Machine-learning estimates, not calculations

At the estimated r²SCAN+rVV10 level, a F-43m TiCoSb(100)/Fd-3m ZnGa2O4(100) junction shows a work of separation of 2.8 J/m².

According to estimated r²SCAN+rVV10, a P6/mmm YB2(10-11)/Pnma SrH2(011) junction (remark: this method failed a lab check: work of separation) has a work of separation of 1.3 J/m².